Machine-learning estimates, not calculations

- YF3 [Pnma], S migration by the interstitial mechanism, orthorhombic, charge 0: estimated HSE06 migration barrier 0.59 eV
- Sc<sub>2</sub>O<sub>3</sub> [Ia-3, #206], Br–vacancy pair moving on the O sublattice, bixbyite, 3+ charge state: ML-estimated r2SCAN migration barrier 2 eV